## a-Si-Y-O-N (cation ratio Si:Y = 93:7, N/(N+O) = 0.5)
ML-r2SCAN+rVV10 results
remark: a learned potential made the glass
mass density (ρ): 2.94 g/cc

## a-Zn0.42Si0.35Sr0.23Ox
ML-r2SCAN+rVV10 results
remark: a learned potential made the glass
mass density (ρ): 4.07 g/cc

## a-Al0.41Y0.33Ti0.15Si0.11Ox
ML-r2SCAN+rVV10 results
remark: a learned potential made the glass
mass density (ρ): 3.94 g/cc

## Co–La amorphous alloy (62 at.% Co and 38 at.% La)
ML-DFT (r2SCAN) results
remark: a learned potential made the glass
mass density (ρ): 7.23 g/cc

## amorphous Si80Y16B4 oxide
ML-r2SCAN+rVV10 results
remark: a learned potential made the glass
mass density (ρ): 2.70 g/cc

## amorphous Cu43Ga31In26 oxide
ML-r2SCAN+rVV10 results
remark: a learned potential made the glass
mass density (ρ): 5.86 g/cc

## a-In0.56Hf0.33Sn0.11Ox
ML-r2SCAN+rVV10 results
remark: a learned potential made the glass
mass density (ρ): 7.72 g/cc

## amorphous Hf71Si20Y9 oxynitride with 28% N
ML-r2SCAN+rVV10 results
remark: a learned potential made the glass
mass density (ρ): 8.09 g/cc

## amorphous Ag82Sr14B4 oxynitride with 30% N
ML-r2SCAN+rVV10 results
remark: a learned potential made the glass
mass density (ρ): 6.98 g/cc

## Co–Mo–P amorphous alloy (69 at.% Co, 12 at.% Mo and 19 at.% P)
ML-DFT (r2SCAN) results
remark: a learned potential made the glass
mass density (ρ): 8.45 g/cc

## amorphous Si70Al30 oxynitride with 33% N
ML-r2SCAN+rVV10 results
remark: a learned potential made the glass
mass density (ρ): 2.77 g/cc

## amorphous B61Si25Al8Ca6 oxide
ML-r2SCAN+rVV10 results
remark: a learned potential made the glass
mass density (ρ): 2.11 g/cc

## amorphous As80B20 oxide
ML-r2SCAN+rVV10 results
remark: a learned potential made the glass
mass density (ρ): 3.79 g/cc

## a-Ge–Si–Se (26 at.% Ge, 41 at.% Si and 33 at.% Se)
ML-r2SCAN+rVV10 results
remark: a learned potential made the glass
mass density (ρ): 3.85 g/cc

## a-LaPbOx (La:Pb = 82:18)
ML-r2SCAN+rVV10 results
remark: a learned potential made the glass
mass density (ρ): 6.59 g/cc

## amorphous Ta53Bi47
ML-DFT (r2SCAN) results
remark: a learned potential made the glass
mass density (ρ): 11.91 g/cc